None of the values below was calculated or measured; each is a machine-learned estimate of what the named method would yield. Some random noise has been added.

Based on surrogate HSE06, the Eb (> 0 is attractive) for neutral pair from neutral constituents for the (Fe_i–N_O) defect complex in monoclinic hafnium dioxide is estimated at about 4.0 eV.
For a system consisting of a vacancy with two Te and two Sn on neighbouring lattice sites in Si (remark: all defects neutral), the surrogate HSE06 overall binding energy is 7.2 eV.
When substitutional Ge at the buried interface of ZrGe<sub>2</sub>-covered Si(100) (remark: an idealized interface) is treated with surrogate r2SCAN, the segregation energy (final minus initial energy as the dopant leaves the semiconductor interior for the best interface site) is about -0.1 eV.
The surrogate r2SCAN best-site segregation energy (interface minus semiconductor interior) for an extra C atom between lattice sites at the interface of Nb<sub>3</sub>Ge (A15) on Ge(111) (remark: an idealized interface) is -3.93 eV.
Surrogate r2SCAN puts the film-substrate work of separation (including relaxation, with the impurity remaining on the surface where it is more stable) for an overlayer of Al<sub>3</sub>Sc(111) on TiSi<sub>2</sub>(111) (C49 type) with an amount of S equivalent to 0.19 ML at the buried interface (remark: not checked against measurements) at 1.1 J/m2.
For Al on Ga's site next to interstitial Sc in zinc-blende GaAs (F-43m), surrogate HSE06 gives the association energy (positive = bound) for neutral pair from neutral constituents as 0.4 eV.
For the dopant segregation energy (best interface site relative to the semiconductor interior, negative if the interface is preferred) of the Sb-on-Si substitution at the Au<sub>2</sub>Ga (relaxed from COD 1510410)/Si(110) interface (remark: an idealized interface), surrogate r2SCAN yields about -0.8 eV.
For the association energy for neutral pair from neutral constituents (energy cost of separating the pair) of C on Ti's site next to interstitial Pt in rutile TiO2 (P42/mnm), surrogate HSE06 yields 1.5 eV.
When C40-type TaSi<sub>2</sub>(10-11) covered first with C at 10.8 atoms per nm² and then with Pb(001) (remark: this method has passed no lab check, and failed one on pairs that react) is treated with surrogate r²SCAN+rVV10, the relaxed separation energy per unit area is 0.80 J/m2.
The surrogate r2SCAN data give the separation energy per unit area (after relaxation, impurity kept on the side that minimizes the energy) for Ru-terminated caesium chloride-type RuSi(111) coated with Cu(111), with Mg impurities at 3.9e14 cm⁻² at the boundary (remark: not checked against measurements) as about 2.47 J/m2.
System: a vacancy decorated with two Ga on adjacent substitutional sites in elemental silicon with a single Ru interstitial attached; functional: surrogate HSE06; interstitial binding energy (relative to the existing neutral cluster and a distant neutral interstitial, positive if bound): about 3.01 eV.
The surrogate HSE06 functional places the binding energy of the complex (positive means attraction) for neutral defects for a vanadium interstitial defect adjacent to substitutional iron in diamond cubic elemental silicon (Fd-3m) at about 2.60 eV.
The interface segregation energy (lowest-energy interface site minus semiconductor bulk site) obtained with surrogate r2SCAN for Te on a host lattice site at an interface site in the ScGe/Ge(111) stack (remark: an idealized interface) is -2.3 eV.
Property: segregation energy (dopant energy at the best interface site minus that inside the semiconductor); system: a single In atom replacing Si in the interfacial region of EuSi<sub>2</sub>/Si(110) (remark: an idealized interface); surrogate r2SCAN value: -1.5 eV.
Question: For a substitutional Zn atom at the interface of Mo<sub>3</sub>Ge on Si(111) (remark: an idealized interface), what is the segregation energy in surrogate r2SCAN? Answer: -2.1 eV.
The surrogate HSE06 functional places the binding energy of the complex (neutral defects, positive if bound) for a complex of Mn substituting for Zn and N in an interstitial position in zinc monoselenide at 3.74 eV.
Surrogate HSE06 | a N_As-Li_i pair in cubic boron monoarsenide (F-43m, No. 216) | E_bind (positive if bound) for neutral pair from neutral constituents | about 1.11 eV
